Estimates for ideal, clean interfaces

hexagonal NbN (10-10) deposited on hcp Er (10-10) / ML-estimated r2SCAN+rVV10 / ideal work of separation (W<sub>sep</sub>): 3.7 J m-2
orthorhombic V<sub>3</sub>B<sub>4</sub> (001) deposited on tetragonal TaRu (110) / ML-estimated r2SCAN+rVV10 / ideal work of separation (W<sub>sep</sub>): 5.3 J m-2
NaCl-type InTe (100) deposited on cubic Ir (111) / ML-estimated r2SCAN+rVV10 / ideal work of separation (W<sub>sep</sub>): 2 J m-2
cubic ScB<sub>12</sub> (110) deposited on cubic ZrMo<sub>2</sub> (110) / ML-estimated r2SCAN+rVV10 / ideal work of separation (W<sub>sep</sub>): 6 J m-2
P63/mmc Tm(10-11) on P63/mmc Os(10-11) / ML-estimated r2SCAN+rVV10 / ideal work of separation (W<sub>sep</sub>): 4.6 J m-2
L12 NbRh<sub>3</sub> (110) deposited on tetragonal FePd (101) / ML-estimated r2SCAN+rVV10 / ideal work of separation (W<sub>sep</sub>): 4 J m-2
P63/mmc Ti2AlC(0001) on R-3m NaHoS2(10-14) / ML-estimated r2SCAN+rVV10 (remark: this method failed a lab check: work of separation) / ideal work of separation (W<sub>sep</sub>): 1.9 J m-2
CsCl-type YAg (111) deposited on cubic PrB<sub>6</sub> (111) / ML-estimated r2SCAN+rVV10 / ideal work of separation (W<sub>sep</sub>): 2.1 J m-2